## BaSi2P5N3O17 (P-1)
ML-r²SCAN results
remark: without LO-TO splitting
highest optical phonon frequency at Γ: 1432 cm^-1

## CsGaO2 (C2/c)
ML-r²SCAN results
static dielectric constant: 9.3

## TiPt2Ge (001) (Cmcm)
ML-r²SCAN results
γ_surf: 1.56 J m-2

## TaTe2 (20-1) contact on MnO (100)
ML-r²SCAN+rVV10 with HSE06 band edges results
remark: this method failed a lab check
n-type Schottky barrier height: 2.05 eV

## amorphous silicon-arsenic-tellurium-sulfur (12 at.% Si, 15 at.% As, 52 at.% Te and 21 at.% S)
ML-r²SCAN+rVV10 results
remark: a learned potential made the glass
density: 4.47 g/cm³

## VPt3 contact to AlGaN2 (10-10)
ML-r²SCAN with HSE06 band edges results
remark: this method failed a lab check
n-type Schottky barrier height: 1.85 eV

## antimony thiophosphate (P-1)
ML-r²SCAN results
electronic dielectric permittivity ε_el (r2SCAN meta-GGA): 6.25

## Sr6Au5Ga (Cmmm)
ML-r²SCAN results
ħω_p: 4.18 eV

## Ti2AlC (0001) contact on MgS (100)
ML-r²SCAN+rVV10 with HSE06 band edges results
remark: this method failed a lab check
n-type Schottky barrier height: 0.10 eV

## Ba0.5Ca0.5Zr0.5Hf0.5O3/Sr0.5Ba0.5ZrO3 heterojunction, pseudomorphic on SrTiO3(001)
an ML model of a dielectric-dependent hybrid+SOC results
remark: this method failed a lab check
E_v(first layer) - E_v(second layer): -0.01 eV

## RuAl5 (I4/mcm)
ML-r²SCAN results
bulk elastic modulus: 116 GPa

## NbNi4Al (Amm2)
ML-r²SCAN results
ħω_p: 2.98 eV

## β-Ga1.75In0.25O3/β-Al0.75In0.5Ga0.75O3 heterojunction, pseudomorphic on β-Al1.25In0.5Ga0.25O3(−201)
an ML model of a dielectric-dependent hybrid+SOC results
remark: this method failed a lab check
E_c(second layer) - E_c(first layer): 0.28 eV

## CuAu (101)–LaAlO3 (11−20) interface
ML-r²SCAN+rVV10 with HSE06 band edges results
n-type Schottky barrier height: 1.83 eV

## Ca4Ta3Bi2As3O22 (P-1)
ML-r²SCAN results
m_h*: 4.6 mₑ

## RbCsC2 (Pnma)
ML-r²SCAN results
predicted E_g: 3.93 eV